Formula; Symmetry; System; Theory; Remark; Result
amorphous ScZr (atomic ratio Sc:Zr = 53:47, density 2.342 g/cm³); -; -; ML-r²SCAN; a learned potential made the glass; static relative permittivity 16.3
Sr₄SnSe₅; I4; (110) facet, from the bulk band edges; ML-r²SCAN+rVV10; -; valence band maximum below the vacuum level 4.57 eV
AcSb₂; P-1; -; ML-r²SCAN+rVV10; -; heat of formation -1.00 eV/atom
NbCrN on O-terminated diamond(001); -; -; ML-r²SCAN; -; specific interfacial energy -4.97 J m-2
Cu (111)/BaO-ended BaSnO₃ (001) (cubic perovskite type); -; -; ML-r²SCAN+rVV10 with HSE06 band edges; -; Schottky barrier Φn -0.07 eV
PbAl2S4; Cccm; (010) surface; ML-r²SCAN; -; valence band maximum below the vacuum level 5.80 eV
junction between CdSSe (Se fraction 0.625) and In₀.₀₆₂₅Al₀.₇₅Ga₀.₁₈₇₅Sb on a (001) GaSb substrate; -; -; ML-HSE06 + SOC; this method failed a lab check; valence band offset Ev(CdS₀.₃₇₅Se₀.₆₂₅) − Ev(In₀.₀₆₂₅Al₀.₇₅Ga₀.₁₈₇₅Sb) -1.37 eV
Sc₂CSb; Cccm; -; ML-PBEsol; -; heat of formation -0.79 eV/atom